Surrogate-model predictions

ML-estimated HSE06 gives substitutional Ga on the O site directly beside one F atom in place of a host O atom in hafnon, HfSiO4 a neutral binding energy of 3.74 eV.

ML-estimated HSE06 predicts that Al substituting for Ga with an extra Mn atom between lattice sites as its nearest neighbour in monoclinic Ga2O3 has a pair binding energy at total charge +3 of 0.03 eV.

surrogate HSE06 gives Nb occupying one W site as a nearest neighbour of the Ni interstitial in 2H-WS2 (P63/mmc) (remark: shallow levels aren't counted) a 0/-1 thermodynamic level (from VBM) of 1.17 eV.

surrogate HSE06 gives Be on Y's site next to P on O's site in bixbyite Y2O3 an energy lowering upon pairing, Be_Y(-1) + P_O(+5) → Be_Y–P_O(+4) of 4.4 eV.